Estimated by a model fitted to DFT

* BN, Cr(i), q = +2, zinc-blende: surrogate HSE06 migration barrier 2.55 eV